Within ML-r2SCAN+rVV10, amorphous Si66La22Ti12 oxide (remark: a learned potential made the glass) is found to have a formation energy of -3.19 eV/atom. Ag4GaVO6 (Pmn21) was studied in ML-r2SCAN meta-GGA, where its bulk modulus equals 81 GPa. Within ML-r2SCAN+rVV10, Ge24H36N2O4S2 (P-1) is found to have a hole mass of 3.21 m_e. glassy Ni45Fe38Co4P13 was studied in ML-r2SCAN meta-GGA (remark: a learned potential made the glass; the modulus is about 15% above a fully relaxed glass's), where its Young's modulus equals 132 GPa. Within ML-r2SCAN+rVV10, RbLaS2(0001)/TiO2(112) (I41/amd), lattice match 2 (remark: this method failed a lab check) is found to have a work of separation of 0.30 J/m². S on As's site in PtSi3As2 (P1) was studied in ML-r2SCAN with HSE06 band edges (remark: further charges may be stable), where its transition level above valence band (+1/0) equals 0.74 eV. Within ML-r2SCAN+U, Y11GeW12O48 (P1) is found to have an estimated band gap of 1.67 eV. Au(111)/TeO2(100) was studied in ML-r2SCAN+rVV10 (remark: this method failed a lab check), where its work of separation equals 0.43 J/m². Within ML-r2SCAN meta-GGA, SrSi7N10 (Pc) is found to have an electron effective mass of 0.56 m_e. Within an ML model of a learned potential, Si0.59Ti0.21Y0.2O1.031N0.58 glass is found to have a density of 3.51 g/cm³. tantalum containing dissolved hydrogen at 900 kelvin was studied in ML-r2SCAN meta-GGA, where its free energy of segregation to grain boundaries equals -0.58 eV. YB6(110)/Ge(111) was studied in ML-r2SCAN+rVV10 (remark: this method failed a lab check), where its work of separation equals 2.00 J/m². A dilute Si solute in Pt (Fm-3m) was studied in ML-r2SCAN meta-GGA, where its heat of solution from its element equals -1.40 eV. In0.8125Al0.1875As/GaAs on GaAs0.8125P0.1875(001) was studied in ML-HSE06 + spin-orbit coupling (remark: this method failed a lab check), where its hole barrier from the first layer into the second equals 0.21 eV. BeMgBa6Br4N4 (Pm) was studied in ML-r2SCAN meta-GGA, where its hole mass equals 5.3 m_e. Within ML-r2SCAN+D3, amorphous Ge33As15Se26Te26 (remark: a learned potential made the glass) is found to have an estimated gap without tail states of 1.17 eV. amorphous Hf67La17Al16 oxide was studied in ML-r2SCAN meta-GGA (remark: a learned potential made the glass), where its static dielectric constant equals 18.7. Within ML-r2SCAN meta-GGA, the (113) SnNi12Mn3 surface (P4/mmm) is found to have a work function of 4.69 eV. Within ML-r2SCAN+rVV10, (La2O3)0.65(Ga2O3)0.35 glass (remark: a learned potential made the glass) is found to have a Young's modulus of 81 GPa. Within ML-r2SCAN meta-GGA, the (010) CoSr3 surface (Pnma) is found to have a work function of 2.51 eV. the (10-10) Al3KSi2F18 surface (P-3m1) was studied in ML-r2SCAN meta-GGA, where its surface energy equals 0.51 J/m2. Within ML-r2SCAN+rVV10, the (102) titanium trisulphide surface (P21/m) (from the bulk band edges) is found to have an ionization potential of 5.40 eV. Pt3Zn on AlN(000-1) was studied in ML-r2SCAN meta-GGA, where its interface energy equals 1.55 J/m². PdCdCl6 (R-3m) was studied in ML-r2SCAN+rVV10, where its hole mass equals 2.53 m_e.